Estimates, from a fitted model

# ML-estimated transverse sound velocity [km·s⁻¹]; ML-estimated temperature of fusion [K]; ML-estimated ΔH_f [eV/atom]
Rh<sub>2</sub>CS = 2.66 1306 -0.16
Ga<sub>0.4</sub>Sn<sub>0.6</sub> = 1.92 426 -0.04
BeB<sub>2</sub>O<sub>4</sub> = 6.5 1534 -2.88
Ti3AlFP = 4.33 1842 -1.47
Sr<sub>2</sub>MgSb<sub>2</sub> = 2.20 1402 -1.03
Ca<sub>2.99</sub>Mg<sub>0.01</sub>Mn<sub>1.92</sub>Al<sub>0.08</sub>Si<sub>3</sub>O<sub>12</sub> = 4.55 1795 -3.09
Ag<sub>2</sub>MgGeS<sub>4</sub> = 2.01 1169 -0.66
Sr3Fe2Si4O14 = 3.53 1669 -2.99